Machine-learning estimates:

Calculations on Ir6 Mg23 Mo1 (#225) with ML-r2SCAN meta-GGA yield a G of 38.0 GPa.

Calculations on C3H9AsN6O4 (#2) with ML-r²SCAN+rVV10 yield a ΔH_f of -0.49 eV per atom.

With ML-r²SCAN+rVV10, we obtain for amorphous Ti64Zr26Sr10 oxide (remark: a learned potential made the glass) an energy of formation from the elements of -3.44 eV per atom.

With ML-r2SCAN meta-GGA, we obtain for BaMg3Nb6In10O34 (Pm) an electronic contribution to the dielectric constant from r2SCAN of 4.52.

With ML-r²SCAN with hybrid band edges, we obtain for the 1L WSe2–Be0.6La0.4O1.03N0.11 interface (remark: a learned potential made the glass; this method failed a lab check) a conduction band discontinuity (Be0.6La0.4O1.03N0.11 relative to WSe2) of 2.86 eV.

With ML-r2SCAN meta-GGA, we obtain for a film of RhAs on InAlAs2(110) an interfacial energy of 0.66 J/m².

With ML-r2SCAN meta-GGA, we obtain for As4 Ba11 Se5 (#5) an ε_s of 18.6.

Calculations on K6 O45 Tm4 W12 (#4) with ML-r2SCAN meta-GGA yield a high-frequency dielectric constant of 3.27.

Calculations on the Zn–Te exchange defect in Se2 Sn2 Te11 Zn8 (#160) (charge: 0) with ML-r²SCAN+rVV10 yield a formation energy of a close antisite pair of 2.44 eV.

Calculations on In1 Sc1 Te3 (#12) with ML-HSEsol yield a ΔH_f of -0.89 eV per atom.

Calculations on the (101) surface of Mg2ScTaO6 (P21/m) with ML-r2SCAN meta-GGA yield a valence band maximum below the vacuum level of 6.57 eV.

Calculations on K2Cd2Po2S (C2/m) with ML-r²SCAN+rVV10 yield an effective hole mass of 0.61 m_0.

With ML-HSE06 hybrid DFT, we obtain for F6 Li1 Ru1 Tl1 (#14) a predicted bandgap of 2.45 eV.

Calculations on nickel dissolved at low concentration in Zr (#194) with ML-r2SCAN meta-GGA yield an impurity solution energy relative to its pure element of 0.60 eV.

With ML-r2SCAN meta-GGA, we obtain for B1 Cu1 Pt2 (130) (#63) a WF of 5.25 eV.

Calculations on Al1 Ca1 O2 (111) (#55) with ML-r2SCAN meta-GGA yield an E_surf of 1.01 J/m².

With ML-r²SCAN+rVV10, we obtain for amorphous Ge–Sb–Te–Se (35 at.% Ge, 15 at.% Sb, 20 at.% Te and 30 at.% Se) (remark: a learned potential made the glass) an energy of formation from the elements of -0.04 eV per atom.

With ML-r²SCAN+rVV10, we obtain for As and Na on each other's sites in NaSrAs (P4/nmm) (charge: 0) a formation energy of a close antisite pair of 3.75 eV.

Calculations on Ru(0001) on top of Y2O3(110) (bixbyite type) with ML-r²SCAN+rVV10 with HSE06 band edges yield an n-type Schottky barrier height of 2.41 eV.

Calculations on La on Ta's site in LaTaO4 (I41/a) (in the growth that favours it most) with ML-r²SCAN with HSE06 band edges (remark: further charges may be stable) yield a defect formation enthalpy with the Fermi energy at midgap of 0.20 eV.

With ML-r2SCAN meta-GGA, we obtain for the (001) surface of Fe8Cu3Au (P4/mmm) a WF of 4.64 eV.

With ML-r2SCAN meta-GGA, we obtain for Cl1 H2 O2 Sm1 (#62) an ε_s of 9.9.

With ML-r2SCAN meta-GGA, we obtain for Ca3 Cl4 Na2 O7 V2 (#12) a ΔH_f of -2.75 eV per atom.

Calculations on CaY2Te4 (R-3m) with ML-r²SCAN+rVV10 yield a G of 16.6 GPa.